junction between Si₀.₇₁₈₇₅Ge₀.₂₅Sn₀.₀₃₁₂₅ and Ge, pseudomorphic on Si₀.₅Ge₀.₅(001) by ML-HSE06 with spin–orbit coupling (remark: this method failed a lab check) -> ΔE_c (Ge relative to Si₀.₇₁₈₇₅Ge₀.₂₅Sn₀.₀₃₁₂₅) 0.40 eV
junction between AlP and In₀.₈₇₅Ga₀.₁₂₅As₀.₄₃₇₅P₀.₅₆₂₅, pseudomorphic on InP(110) by ML-HSE06 with spin–orbit coupling (remark: this method failed a lab check) -> ΔE_c (In₀.₈₇₅Ga₀.₁₂₅As₀.₄₃₇₅P₀.₅₆₂₅ relative to AlP) -0.17 eV
junction between AlSb₀.₅₆₂₅As₀.₄₃₇₅ and In₀.₁₂₅Al₀.₈₇₅As₀.₀₆₂₅P₀.₉₃₇₅, pseudomorphic on GaAs(001) by ML-HSE06 with spin–orbit coupling (remark: this method failed a lab check) -> ΔE_c (In₀.₁₂₅Al₀.₈₇₅As₀.₀₆₂₅P₀.₉₃₇₅ relative to AlAs₀.₄₃₇₅Sb₀.₅₆₂₅) -0.20 eV
AlP/Al0.3125Ga0.6875P on GaAs0.5625P0.4375(001) by ML-HSE06 with spin–orbit coupling (remark: this method failed a lab check) -> ΔE_c (Al₀.₃₁₂₅Ga₀.₆₈₇₅P relative to AlP) 0.34 eV
junction between In₀.₈₇₅Al₀.₀₆₂₅Ga₀.₀₆₂₅P and InP, pseudomorphic on InP(001) by ML-HSE06 with spin–orbit coupling (remark: this method failed a lab check) -> ΔE_c (InP relative to In₀.₈₇₅Al₀.₀₆₂₅Ga₀.₀₆₂₅P) -0.08 eV
junction between GaSb₀.₁₂₅As₀.₈₇₅ and In₀.₃₇₅Al₀.₆₂₅As₀.₆₈₇₅P₀.₃₁₂₅, pseudomorphic on GaAs(001) by ML-HSE06 with spin–orbit coupling (remark: this method failed a lab check) -> ΔE_c (In₀.₃₇₅Al₀.₆₂₅As₀.₆₈₇₅P₀.₃₁₂₅ relative to GaAs₀.₈₇₅Sb₀.₁₂₅) 0.23 eV
junction between Si and Si₀.₀₉₃₇₅Ge₀.₈₄₃₇₅Sn₀.₀₆₂₅, pseudomorphic on Si₀.₆₂₅Ge₀.₃₇₅(001) by ML-HSE06 with spin–orbit coupling (remark: this method failed a lab check) -> ΔE_c (Si₀.₀₉₃₇₅Ge₀.₈₄₃₇₅Sn₀.₀₆₂₅ relative to Si) 0.53 eV
junction between In₀.₂₅Ga₀.₇₅As₀.₁₈₇₅P₀.₈₁₂₅ and AlP₀.₄₃₇₅As₀.₅₆₂₅, pseudomorphic on GaAs(001) by ML-HSE06 with spin–orbit coupling (remark: this method failed a lab check) -> ΔE_c (AlAs₀.₅₆₂₅P₀.₄₃₇₅ relative to In₀.₂₅Ga₀.₇₅As₀.₁₈₇₅P₀.₈₁₂₅) -0.30 eV
junction between GaSb₀.₉₃₇₅As₀.₀₆₂₅ and Ga₀.₆₈₇₅Al₀.₃₁₂₅As, pseudomorphic on GaAs(001) by ML-HSE06 with spin–orbit coupling (remark: this method failed a lab check) -> ΔE_c (Al₀.₃₁₂₅Ga₀.₆₈₇₅As relative to GaAs₀.₀₆₂₅Sb₀.₉₃₇₅) 0.06 eV
junction between Ga₀.₉₃₇₅In₀.₀₆₂₅As and Al₀.₆₂₅Ga₀.₃₇₅As₀.₅₆₂₅P₀.₄₃₇₅, pseudomorphic on GaAs(001) by ML-HSE06 with spin–orbit coupling (remark: this method failed a lab check) -> ΔE_c (Al₀.₆₂₅Ga₀.₃₇₅As₀.₅₆₂₅P₀.₄₃₇₅ relative to In₀.₀₆₂₅Ga₀.₉₃₇₅As) 0.17 eV
junction between In₀.₁₂₅Al₀.₈₁₂₅Ga₀.₀₆₂₅N and Ga₀.₇₅In₀.₂₅N, pseudomorphic on GaN(0001) by ML-HSE06 with spin–orbit coupling (remark: this method failed a lab check) -> ΔE_c (In₀.₂₅Ga₀.₇₅N relative to In₀.₁₂₅Al₀.₈₁₂₅Ga₀.₀₆₂₅N) -1.22 eV
GaAs/Si0.25Ge0.75 on ZnSe0.5Te0.5(110) by ML-HSE06 with spin–orbit coupling (remark: this method failed a lab check) -> ΔE_c (Si₀.₂₅Ge₀.₇₅ relative to GaAs) 0.05 eV